# Properties predicted by machine learning

With ML-r2SCAN, we obtain for the magnesium zirconium carbide MgZr3C (space group Pmmm, no. 47) a plasma frequency ωp of 2.85 eV.
With ML-r2SCAN, we obtain for the molybdenum nickel iridium nitride Mo6Ni3IrN2 (space group P2_1, no. 4) a plasma frequency ωp of 1.73 eV.
With ML-r2SCAN, we obtain for ordered Hf2CTe0.5S0.5 (space group P-6m2, no. 187) a plasma frequency ωp of 3.17 eV.
With ML-r2SCAN, we obtain for the Sr-Ca-Ga-Ni compound SrCa2Ga3Ni8 (space group Cmmm, no. 65) a plasma frequency ωp of 3.34 eV.
With ML-r2SCAN, we obtain for the Ti-V-Nb-Mo compound TiVNbMo (space group F-43m, no. 216) a plasma frequency ωp of 4.40 eV.
With ML-r2SCAN, we obtain for the Ca-Zn-Sn-Bi compound Ca2Zn4Sn3Bi (space group P-4m2, no. 115) a plasma frequency ωp of 4.75 eV.
With ML-r2SCAN, we obtain for the Cr-Ti-Cu compound CrTi2Cu (space group P4mm, no. 99) a plasma frequency ωp of 3.48 eV.
With ML-r2SCAN, from the Fermi surface, we obtain for Ga2W5 (space group R-3m) a ⟨ħω_p⟩ of 4.32 eV.
With ML-r2SCAN, we obtain for the Y-Zn-Sn-Ir compound Y4Zn6Sn3Ir4 (space group I4/mmm, no. 139) a plasma frequency ωp of 3.24 eV.
Calculations on the Zn-Bi-Pd-Pt compound Zn4Bi10Pd2Pt11 (space group R-3m, no. 166) with ML-r2SCAN yield a plasma frequency ωp of 4.06 eV.
Calculations on the gold zinc aluminum sulfide Au2ZnAlS4 (space group I-42m, no. 121) with ML-r2SCAN yield a plasma frequency ωp of 2.10 eV.
With ML-r2SCAN, we obtain for the Ca-La-Sc compound CaLa2Sc (space group P4/mmm, no. 123) a plasma frequency ωp of 2.53 eV.